Ti8CrIn3As8O4 [Amm2] by ML-DFT-r2SCAN → current spin polarization -18 %
Cu-Ni-Cr compound Cu2NiCr [P21/c] by ML-DFT-r2SCAN → current spin polarization 12 %
molybdenum technetium silicide (MoTc2Si) [Ama2] by ML-DFT-r2SCAN → current spin polarization 1 %
Zr4Co16Ni3Rh [Cmcm] by ML-DFT-r2SCAN → current spin polarization 51 %
yttrium cobalt arsenide (Y2Co12As7) [P-6] by ML-DFT-r2SCAN → current spin polarization 61 %
Gd2ZnZr4 [Cmmm] by ML-DFT-r2SCAN → current spin polarization 0 %
Mn-Ni compound MnNi7 [Fm-3m] by ML-DFT-r2SCAN → current spin polarization 52 %
Ru-Au-Zn compound RuAu3Zn12 [P4/mmm] by ML-DFT-r2SCAN → current spin polarization 17 %
strontium lanthanum cobalt oxide (SrLa2Co3O9) [P-1] by ML-r2SCAN+U → current spin polarization 100 %
Ni-Ir-Be compound Ni14IrBe [Pmma] by ML-DFT-r2SCAN → current spin polarization 44 %
yttrium copper antimonide (Y6CuSb2) [P-62m] by ML-r2SCAN+rVV10 → current spin polarization 53 %
sodium manganese gallium oxide (Na2MnGaO6) [P-1] by ML-r2SCAN+U → current spin polarization 97 %
In2Co9Ni9Se2S2 [P4/mmm] by ML-DFT-r2SCAN → current spin polarization 39 %
iridium diselenide [P-3m1] by ML-r2SCAN+rVV10 → current spin polarization 8 %
La7Sc7V3Ag14Ru5 [P4/mmm] by ML-DFT-r2SCAN → current spin polarization -12 %
manganese cobalt tungsten nitride (MnCo3W2N6) [P-3m1] by ML-DFT-r2SCAN → current spin polarization -6 %
titanium iron boride (TiFe4B) [P6/mmm] by ML-DFT-r2SCAN → current spin polarization 36 %
Nb-V-W compound NbV8W3 [P3m1] by ML-DFT-r2SCAN → current spin polarization -9 %
silver magnesium vanadium oxide (AgMg3V4O12) [Im-3] by ML-DFT-r2SCAN → current spin polarization 100 %
lanthanum cerium magnesium germanide (LaCeMg3Ge3) [P1] by ML-DFT-r2SCAN → current spin polarization 3 %
Li-Pr-Ni compound LiPr2Ni2 [Immm] by ML-DFT-r2SCAN (remark: 4f moments left out) → current spin polarization 3 %
zirconium beryllium copper selenide (Zr5BeCu3Se12) [C2/m] by ML-DFT-r2SCAN → current spin polarization 7 %
manganese chromium mercury telluride (MnCr3Hg4Te16) [R-3m] by ML-r2SCAN+rVV10 → current spin polarization 6 %
molybdenum iron rhodium germanide (MoFeRhGe) [F-43m] by ML-DFT-r2SCAN → current spin polarization 8 %